Q: What does ML-RPBE give for the (130) surface of Sc3RhAg in Cmcm?
A: The adsorption energy of O by RPBE is -3.15 eV.